Estimates from a network trained on simulations for known or invented materials.

* Ag₂Pr₃Li₂Ge₃F₂₅ (P2₁/c, monoclinic): ML-DFT-r2SCAN (remark: 4f levels left out) predicted volume deformation potential of the minimum direct band gap 0.4 eV
* CrNaF₆ (P4₂/mcm, tetragonal): ML-r2SCAN+U predicted volume deformation potential of the minimum direct band gap 0.1 eV
* LiMg2TcN4 (Pmn21): ML-DFT-r2SCAN predicted volume deformation potential of the minimum direct band gap -1.3 eV
* Ca₂CuV₂O₈ (C2/m, monoclinic): ML-DFT-r2SCAN predicted volume deformation potential of the minimum direct band gap 0.6 eV
* PbNa₆O₅ (I4mm, tetragonal): ML-DFT-r2SCAN predicted volume deformation potential of the minimum direct band gap -3.4 eV
* SrNi₂P₂O₈ (Cmc2₁, orthorhombic): ML-r2SCAN+U predicted volume deformation potential of the minimum direct band gap -0.5 eV
* TiRaTeO₆ (P312, trigonal): ML-DFT-r2SCAN predicted volume deformation potential of the minimum direct band gap -1.0 eV
* NbH₁₀C₄OCr₂Br₃ (P1, triclinic): ML-r2SCAN+rVV10 predicted volume deformation potential of the minimum direct band gap 0.7 eV
* Y₈Ba₅Ge₄O₂₁ (Pbca, orthorhombic): ML-r2SCAN+U predicted volume deformation potential of the minimum direct band gap 2.2 eV
* SiO (I4/m): ML-r2SCAN+rVV10 predicted volume deformation potential of the minimum direct band gap 3.3 eV
* C₈H₁₀GeMnO₁₀ (P-1, triclinic): ML-r2SCAN+rVV10 predicted volume deformation potential of the minimum direct band gap 4.0 eV
* Ba10Se2S3O5 (I41/amd): ML-r2SCAN+rVV10 predicted volume deformation potential of the minimum direct band gap 1.6 eV